Rough figures, taken from calculations and perturbed at random

* monoclinic HfO2, C on O's site next to interstitial Cu: approximate HSE06 (remark: C_O–Cu_i(+7) may not be converged; the host may rearrange around C_O(+6); C_O(+6) may not be converged; a level of C_O–Cu_i may be missing) binding energy for C_O(+6) + Cu_i(+1) → C_O–Cu_i(+7) -0.46 eV
* InGaZnO4 (P2/m), aluminum atom occupying a gallium site next to substitutional magnesium on the zinc sublattice, an ordered alloy: approximate HSE06 pair binding energy at total charge 0 0.17 eV
* α-Al2O3, Zn-on-Al substitution directly beside C at a site normally held by O: approximate HSE06 (remark: C_O–Zn_Al(-3) has rearranged away from the named sites) pair binding energy (C_O(-2) + Zn_Al(-1) → C_O–Zn_Al(-3)) -0.34 eV
* monoclinic ZrO2, Ca replacing a Zr atom paired with Ga at a Zr site: approximate HSE06 (remark: the host may rearrange around Ca_Zr–Ga_Zr(0); the host may rearrange around Ca_Zr(0)) E_B (neutral) 0.96 eV